Learned estimates of DFT results for materials that may not exist (not calculations)

Nb3Si2(110) (P4/mbm) on RbTmS2(0001) (R-3m) | ML-r2SCAN+rVV10 (remark: this method failed a lab check) | W_sep 0.34 J m⁻²
LaMg3(100) (Fm-3m) on SrHfO3(001) (Pnma) | ML-r2SCAN+rVV10 (remark: this method failed a lab check) | W_sep 1.44 J m⁻²